ML-r²SCAN predicts that the (1 1 0) face of Ir2AuTi2 (P4/mbm, No. 127) has an E_vac − E_F of 4.50 eV.
ML-r²SCAN+rVV10 with HSE06 band edges predicts that the gallium vacancy (V_{Ga}) in GaMgLaTe4 (I222, No. 23) (remark: further charges may be stable) has a (0/-) defect level above the top of the valence band of 0.46 eV.
ML-r²SCAN predicts that the (11-1) surface of CaSb2O6 (C2/m) has an E_vac − E_VBM of 7.22 eV.
ML-r²SCAN+rVV10 with HSE06 band edges gives an YOF(0001)/Y6WO12(01-12) junction, coincidence cell 2 a valence band offset ΔE_v (positive if lower in Y6WO12) of -0.61 eV.
an ML model of a dielectric-dependent hybrid + spin-orbit coupling gives the NaSb0.25Nb0.75O3/Sr0.5Ba0.5TiO3 interface on a (001) KNbO3 substrate (remark: this method failed a lab check) a conduction band offset ΔE_c (positive if lower in NaNb0.75Sb0.25O3) of 0.23 eV.
ML-r²SCAN with HSE06 band edges gives Ti2Ga/Si(110), with segregated Ir (remark: this method failed a lab check) an n-SBH of 0.44 eV.
ML-r²SCAN with hybrid band edges predicts that amorphous Sn0.7La0.3O1.85 on an InGaAs2 substrate (remark: a learned potential made the glass; this method failed a lab check) has a conduction-band offset ΔE_c (barrier for electrons) of 0.45 eV.
ML-HSE06 + spin-orbit coupling gives the Zn0.75Mg0.25S0.0625Te0.9375/In0.6875Ga0.3125As0.6875P0.3125 interface on a (001) InP substrate (remark: this method failed a lab check) a conduction band offset ΔE_c (positive if lower in Zn0.75Mg0.25S0.0625Te0.9375) of -1.27 eV.
ML-r²SCAN with HSE06 band edges gives zirconium replacing erbium (Zr_{Er}) in CuErS2 (Pnma, No. 62) (remark: further charges may be stable; 4f levels left out) a (+/0) defect level above the top of the valence band of 1.84 eV.
ML-r²SCAN with HSE06 band edges predicts that chlorine replacing oxygen (Cl_{O}) in GaCuO2 (R-3m, No. 166) (remark: further charges may be stable) has a (+/0) defect level above the top of the valence band of 2.35 eV.
ML-r²SCAN+U gives RuBiCa2O6 (P21/m, No. 11) a m_h* of 1.62 m0.
ML-r²SCAN on a learned potential's paths predicts that vacancy-mediated molybdenum self-diffusion in Mo3Cr10Zr5 (P1, No. 1) (path: the easiest) has a migration barrier of 1.53 eV.
ML-HSE06 + spin-orbit coupling gives the In0.8125Ga0.1875As0.4375P0.5625/MgTe0.5625S0.4375 interface on a (110) InAs0.3125P0.6875 substrate (remark: this method failed a lab check) a conduction band offset ΔE_c (positive if lower in In0.8125Ga0.1875As0.4375P0.5625) of 1.26 eV.
ML-r²SCAN predicts that crystalline Ta3NbN4 on an amorphous HfSiO4 substrate, with 7 interfacial O atoms per nm² (remark: a learned potential made the glass) has a W_sep (unrelaxed) of 2.82 J m-2.
ML-r²SCAN gives Rb4InGa2Se10 (P-6m2) a G of 8.4 GPa.
ML-r²SCAN+rVV10 predicts that the (10-12) face of Mn3Rb3KSiAs4 (P63mc, No. 186) has an E_vac − E_VBM of 2.49 eV.